These calculated values have been blurred a little, so none is exact

According to approximate HSE, a Ti–Sc defect pair (Ti$_{\mathrm{Mg}}$–Sc$_{\mathrm{Mg}}$) in MgO (magnesium oxide) (#225) has a binding energy of the complex for Fermi energy at the valence band edge (positive means attraction) of -0.6 eV.
According to approximate HSE, Ge on Si's site next to S on C's site in 4H-SiC (P63mc) has a binding energy of the complex for (Ge$_{\mathrm{Si}}$-S$_{\mathrm{C}}$)$^{+2}$ from Ge$_{\mathrm{Si}}^{0}$ + S$_{\mathrm{C}}^{+2}$ (positive means attraction) of 0.13 eV.
According to approximate HSE, a C–Al defect pair (C$_{\mathrm{i}}$–Al$_{\mathrm{C}}$) in cubic diamond (carbon) (remark: Al_C–C_i(+2) has rearranged away from the named sites) has a binding energy of the complex for (Al$_{\mathrm{C}}$-C$_{\mathrm{i}}$)$^{+2}$ from Al$_{\mathrm{C}}^{+1}$ + C$_{\mathrm{i}}^{+1}$ (positive means attraction) of 4.08 eV.
At the approximate HSE level, C on O's site next to F on O's site in bixbyite In2O3 (Ia-3) shows a binding energy of the complex for Fermi energy at the conduction band edge (positive means attraction) of 0.74 eV.
At the approximate HSE level, a vacancy of S next to a vacancy of S in 2H-MoS2 (P63/mmc) (remark: v_S–v_S(-3) has its parts in two layers; v_S–v_S(-4) has its parts in two layers; v_S–v_S(-4) may not be converged; at or just beyond a band edge in HSE06) shows an ε(-4/-3) − E$_v$ of 1.23 eV.
According to approximate HSE, a Si–N defect pair (Si$_{\mathrm{Y}}$–N$_{\mathrm{O}}$) in cubic yttrium oxide (#206) has a binding energy of the complex for (N$_{\mathrm{O}}$-Si$_{\mathrm{Y}}$)$^{+3}$ from N$_{\mathrm{O}}^{+2}$ + Si$_{\mathrm{Y}}^{+1}$ (positive means attraction) of 1.31 eV.
At the approximate r²SCAN level, Hf$_{\mathrm{i}}$ diffusion in ordered zinc-blende As$_2$GaIn (doubly positive) shows a migration barrier within the (0 0 1) plane of 1.03 eV.
At the approximate HSE level, a H–Se defect pair (H$_{\mathrm{i}}$–Se$_{\mathrm{As}}$) in ZB gallium arsenide shows a binding energy of the complex for neutral pair from neutral constituents (positive means attraction) of 1.69 eV.